Ba₂Ga₂MgP₄ [C2/m, monoclinic], Ga-on-Mg antisite defect / ML-DFT-HSE06 (remark: further charges may be stable) / (+/0) level's depth below the conduction band minimum: 0.00 eV
SeTeZr [R3m, rhombohedral], H interstitial / ML-r2SCAN+rVV10 with HSE06 band edges (remark: further charges may be stable) / (+/0) level's depth below the conduction band minimum: 0.03 eV
BiO₉Sb₃ [P2₁/m, monoclinic], Se-on-Sb substitution / ML-r2SCAN with HSE06 band edges (remark: further charges may be stable) / (+/0) level's depth below the conduction band minimum: 1.17 eV
MgZn4S5 [P3m1], Li on Zn's site / ML-r2SCAN with HSE06 band edges (remark: further charges may be stable) / (+/0) level's depth below the conduction band minimum: 3.28 eV